{"formula": "Ti3SiC2 on β-Ga2O3(001)", "xc": "ML-r²SCAN with HSE06 band edges", "remark": "this method failed a lab check", "electron injection barrier [eV]": -0.13}
{"formula": "diamond (110) with an YSn₃ overlayer", "xc": "ML-r²SCAN with HSE06 band edges", "remark": "this method failed a lab check", "electron injection barrier [eV]": 4.15}
{"formula": "ZnO (0001) with an YAg overlayer", "xc": "ML-r²SCAN with HSE06 band edges", "remark": "this method failed a lab check", "electron injection barrier [eV]": -0.33}
{"formula": "GaAs (001) with a PtAl₂ overlayer", "xc": "ML-r²SCAN with HSE06 band edges", "remark": "this method failed a lab check", "electron injection barrier [eV]": 0.72}
{"formula": "diamond (001) with a Hf₂Ga₃ overlayer", "xc": "ML-r²SCAN with HSE06 band edges", "remark": "this method failed a lab check", "electron injection barrier [eV]": 3.91}
{"formula": "VPd2 on Si(110), with segregated Er", "xc": "ML-r²SCAN with HSE06 band edges", "remark": "this method failed a lab check; 4f levels left out", "electron injection barrier [eV]": 0.48}
{"formula": "TaB2 on ZnO(0001)", "xc": "ML-r²SCAN with HSE06 band edges", "remark": "this method failed a lab check", "electron injection barrier [eV]": -0.47}
{"formula": "BP (001) with an YIn overlayer", "xc": "ML-r²SCAN with HSE06 band edges", "remark": "this method failed a lab check", "electron injection barrier [eV]": 0.85}
{"formula": "TiB2 on BAs(110)", "xc": "ML-r²SCAN with HSE06 band edges", "remark": "this method failed a lab check", "electron injection barrier [eV]": 1.33}
{"formula": "HfRh3 on InAlAs2(001)", "xc": "ML-r²SCAN with HSE06 band edges", "remark": "this method failed a lab check", "electron injection barrier [eV]": 0.61}
{"formula": "CdZnTe₂ (001) with a VPd₃ overlayer", "xc": "ML-r²SCAN with HSE06 band edges", "remark": "this method failed a lab check", "electron injection barrier [eV]": 0.80}
{"formula": "RhPb on 6H-SiC(0001)", "xc": "ML-r²SCAN with HSE06 band edges", "remark": "this method failed a lab check", "electron injection barrier [eV]": 1.09}
{"formula": "TiPt8 on ZnS(110)", "xc": "ML-r²SCAN with HSE06 band edges", "remark": "this method failed a lab check", "electron injection barrier [eV]": 1.47}
{"formula": "WN on Ga2AsP(001)", "xc": "ML-r²SCAN with HSE06 band edges", "remark": "this method failed a lab check", "electron injection barrier [eV]": 0.90}
{"formula": "AlN (0001) with an YPt₂ overlayer", "xc": "ML-r²SCAN with HSE06 band edges", "remark": "this method failed a lab check", "electron injection barrier [eV]": 3.08}
{"formula": "4H-SiC (0001̄) with a TaMoN overlayer", "xc": "ML-r²SCAN with HSE06 band edges", "remark": "this method failed a lab check", "electron injection barrier [eV]": 1.27}
{"formula": "Ge (001) with a ZrZn₂ overlayer", "xc": "ML-r²SCAN with HSE06 band edges", "remark": "this method failed a lab check", "electron injection barrier [eV]": 0.42}
{"formula": "Si (110) with a LaIr₅ overlayer", "xc": "ML-r²SCAN with HSE06 band edges", "remark": "this method failed a lab check", "electron injection barrier [eV]": 0.58}
{"formula": "BAs (001) with a Ti₃SiC₂ overlayer", "xc": "ML-r²SCAN with HSE06 band edges", "remark": "this method failed a lab check", "electron injection barrier [eV]": 1.05}
{"formula": "Si (001) with a ScGa₂ overlayer", "xc": "ML-r²SCAN with HSE06 band edges", "remark": "this method failed a lab check", "electron injection barrier [eV]": 0.14}
{"formula": "AlGaN₂ (0001̄) with a Ni₃Ge overlayer", "xc": "ML-r²SCAN with HSE06 band edges", "remark": "this method failed a lab check", "electron injection barrier [eV]": 2.24}
{"formula": "Re on Ge(111)", "xc": "ML-r²SCAN with HSE06 band edges", "remark": "this method failed a lab check", "electron injection barrier [eV]": 0.60}
{"formula": "TaPd2 on InAlAs2(001)", "xc": "ML-r²SCAN with HSE06 band edges", "remark": "this method failed a lab check", "electron injection barrier [eV]": 0.59}
{"formula": "c-BN (001) with a Zr₃In overlayer", "xc": "ML-r²SCAN with HSE06 band edges", "remark": "this method failed a lab check", "electron injection barrier [eV]": 3.08}